Q: What does ML-r2SCAN+rVV10 give for In0.53Si0.19P0.17K0.11Ox glass (remark: a learned potential made the glass)?
A: The Young's modulus of elasticity is 69 GPa.

Q: What does ML-r2SCAN+rVV10 with HSE06 band edges give for PrSF(001) contacted by TaSb2(001) (remark: this method failed a lab check; 4f levels left out)?
A: The electron barrier height is -0.19 eV.

Task: estimate the ML-DFT-r2SCAN result for amorphous Si67La18Ta15 oxide (remark: a learned potential made the glass).
Answer: predicted electronic gap counting tail states 4.18 eV

Q: What does ML-r2SCAN+rVV10 give for Cs2CaMg3PoBr14 (C2, No. 5)?
A: The ΔEf is -1.61 eV/atom.

Task: estimate the ML model of a learned potential result for amorphous Ga24Ge14S62.
Answer: mass per unit volume 3.06 g/cc

Q: What does ML-DFT-HSE06 give for Si-Ta-O-N glass (cation ratio Si:Ta = 83:17, N/(N+O) = 0.28) (remark: a learned potential made the glass)?
A: The predicted electronic gap counting tail states is 3.42 eV.

Task: estimate the ML-DFT-HSE06 result for a W(Nb) center in NbO(AsO4) (P4/n, No. 85) (remark: further charges may be stable).
Answer: (1+/0) CTL above the VBM 3.55 eV

Q: What does ML-r2SCAN+rVV10 give for ML phosphorene on a Ti(10-11) electrode?
A: The work per unit area to rigidly separate the interface is 6.22 J m⁻².

Q: What does an ML model of a dielectric-dependent hybrid+SOC give for the β-AlIn0.5Ga0.5O3/β-(Al0.75Ga0.25)2O3 interface on a (010) β-Al1.25In0.25Ga0.5O3 substrate (remark: this method failed a lab check)?
A: The valence-band edge of β-AlIn0.5Ga0.5O3 above that of β-Al1.5Ga0.5O3 is 0.14 eV.

Task: estimate the ML-r2SCAN+rVV10 result for potassium hexachlorotantalate(V) (Ama2, No. 40).
Answer: hole effective mass mh* 3.20 mₑ

Task: estimate the ML-r2SCAN on a learned potential's paths result for vacancy-mediated Cl self-diffusion in ErMoO4Cl (C2/m, No. 12) (ion charge: -1, path: the easiest).
Answer: migration energy 1.12 eV

Task: estimate the ML-r2SCAN+rVV10 result for calcium scandium telluride (CaScTe) (I4/mmm, No. 139).
Answer: bulk modulus K 51.2 GPa

Task: estimate the ML-r2SCAN with HSE06's shift result for Hf0.49Ta0.33Y0.13Si0.05Ox glass (remark: a learned potential made the glass; this method failed a lab check).
Answer: predicted Tauc gap 4.98 eV

Task: estimate the ML-r2SCAN+rVV10 with HSE06 band edges result for a V(Cr) center in CdCr2SeS3 (Imm2, No. 44) (Δμ at the growth limit of lowest defect ΔHf) (remark: further charges may be stable).
Answer: formation energy with the Fermi level at midgap 2.46 eV

Task: estimate the ML-DFT-r2SCAN result for potassium protactinium oxide (KPaO3) (R3c, No. 161).
Answer: ΔEf -3.32 eV/atom

Q: What does ML-r2SCAN+D4 give for Y3Cu2Te4S2 (Pmm2)?
A: The shear modulus is 23.2 GPa.

Q: What does ML-DFT-r2SCAN give for Ti2CoPt intermetallic (P4/mmm, No. 123)?
A: The ωp is 4.20 eV.

Q: What does ML-DFT-HSE06 give for Ge–Si–Te glass (39 at.% Ge, 13 at.% Si and 48 at.% Te) (remark: a learned potential made the glass)?
A: The predicted band gap Eg excluding band-tail states is 1.35 eV.

Q: What does ML-DFT-HSE06 give for a (213)-oriented surface of Ca2ZnO2Br2 (I4/mmm, No. 139) (from the bulk band edges)?
A: The VBM depth below vacuum is 5.72 eV.

Q: What does ML-DFT-r2SCAN give for a dilute solid solution of sulfur in fcc rhodium?
A: The heat of solution with respect to the pure elemental solute is 1.07 eV.

Q: What does ML-DFT-r2SCAN give for a (100)-oriented surface of LaY2Ga9Au3 intermetallic (P2, No. 3)?
A: The specific surface energy is 0.97 J m⁻².

Q: What does ML-r2SCAN+rVV10 give for BaO(100)/Gd3NbO7(010) (remark: this method failed a lab check)?
A: The separation work is 0.84 J m⁻².

Task: estimate the ML-DFT-PBEsol result for MgMoO (P4/mmm).
Answer: shear modulus 112 GPa

Task: estimate the ML-r2SCAN+rVV10 result for potassium nickel tin sulfide (K2NiSnS4) (Imm2, No. 44).
Answer: electron band mass 2.31 mₑ